CaF2(110) grown on RuSi(100) by ML-r2SCAN+rVV10 (remark: this method failed a lab check) -> W_sep 0.77 J m-2
Rb2TeCl6(111) grown on B6As(10-11) by ML-r2SCAN+rVV10 (remark: this method failed a lab check) -> W_sep 0.96 J m-2
AlInAs2(100) [zincblende (110)] grown on Ca2Ta2O7(110) by ML-r2SCAN+rVV10 (remark: this method failed a lab check) -> W_sep 0.76 J m-2
P63/mcm Sc5Si3(0001) on Pm-3n V3Sb(110) by ML-r2SCAN+rVV10 (remark: this method failed a lab check) -> W_sep 4.44 J m-2
I4/mmm TiAl3(112) on R-3m RbLaS2(0001) by ML-r2SCAN+rVV10 (remark: this method failed a lab check) -> W_sep 0.24 J m-2
Fm-3m Pt(111) on Cmcm Hf3AlN(001) by ML-r2SCAN+rVV10 (remark: this method failed a lab check) -> W_sep 5.58 J m-2
Cmcm ScSi(001) on P63/mcm Hf5Si3(10-10) by ML-r2SCAN+rVV10 (remark: this method failed a lab check) -> W_sep 3.16 J m-2
Nb3Sn(110) grown on ferroelectric orthorhombic ZrO2(110), lattice match 2 by ML-r2SCAN+rVV10 (remark: this method failed a lab check) -> W_sep 2.73 J m-2
P63/mmc NiAs(10-10) on F-43m InP(100) by ML-r2SCAN+rVV10 (remark: this method failed a lab check) -> W_sep 1.42 J m-2
Ir(100) grown on MgSb2O6(101) by ML-r2SCAN+rVV10 (remark: this method failed a lab check) -> W_sep 1.91 J m-2
Pd4Se(100) grown on LaOS(111) by ML-r2SCAN+rVV10 (remark: this method failed a lab check) -> W_sep 1.65 J m-2
Im-3m Na(100) on I-42d AgInTe2(110) by ML-r2SCAN+rVV10 (remark: this method failed a lab check) -> W_sep 0.97 J m-2